Estimated by a model fitted to DFT

formula & space group & system & theory & result \\
\hline
monoclinic HfO2 & P21/c & nearest-neighbour configuration of a single Sr atom replacing Hf and the P_O substitutional defect & estimated HSE06 & binding energy (positive if they attract) (P_O(+3) + Sr_Hf(-2) → P_O–Sr_Hf(+1)) 2.24 eV \\
α-Al2O3 & - & Be occupying one Al site as a nearest neighbour of an interstitial Be atom & surrogate HSE06 & binding energy of the complex formed via Be_Al(-1) + Be_i(+2) → Be_Al–Be_i(+1) 1.92 eV \\
α-quartz SiO2 & - & nearest-neighbour pair of B substituting for Si and the Ag-on-Si substitution & ML-HSE06 & pair binding energy for a Fermi level at the conduction band's bottom -1.73 eV \\
3C-SiC & - & nearest-neighbor pair of a N_C substitution and gallium in place of one carbon atom & ML-predicted HSE06 & fixed-charge binding energy for Ga_C(-1) + N_C(+1) → Ga_C–N_C(0) 0.71 eV \\
α-GaN & - & interstitial Be atom immediately neighbouring Y at a site normally held by Ga & ML-estimated HSE06 & stabilization energy of the pair in Y_Ga(0) + Be_i(+2) → Y_Ga–Be_i(+2) 0.37 eV \\
InGaZnO4 & P2/m & Fe substituting for Ga next to Si on the Ga sublattice, an ordered alloy & surrogate HSE06 & complex binding energy, Fe_Ga(-1) + Si_Ga(+1) → Fe_Ga–Si_Ga(0) 0.54 eV \\
c-Si & - & Cl_i interstitial beside a Ga_Si substitution & estimated HSE06 & binding energy with pair and constituents neutral 1.84 eV \\
bulk hexagonal BN & - & complex of substitutional lutetium on the boron sublattice and antimony replacing a boron atom & surrogate HSE06 & binding energy with the Fermi level at the conduction band's bottom 0.85 eV \\
2H-MoS2 & - & Cl_i interstitial beside oxygen replacing a sulfur atom & ML-HSE06 & binding energy (positive if they attract) (Fermi level at the valence band's top) 0.62 eV \\
w-AlN & - & Ba_Al substitutional defect with a single Li atom replacing Al as its nearest neighbour & ML-HSE06 & binding energy of the pair in charge state -1 1.24 eV \\
HfZrO4 & Pc & Ga on Zr's site next to interstitial Cu, an ordered alloy & ML-estimated HSE06 & binding energy (positive if they attract) (Fermi level at the conduction band's bottom) 0.22 eV \\